Neural-network predictions for materials that may not exist (not simulated directly).

formula; space group; functional; remark; result
Na2La2Si3PdO11; #9; ML-HSE06; -; high-frequency dielectric constant 3.08
Cr8AgBi32Au7; Fmmm; ML-r²SCAN; without LO-TO splitting; highest phonon wavenumber at q = 0 (without LO–TO splitting) 196 cm-1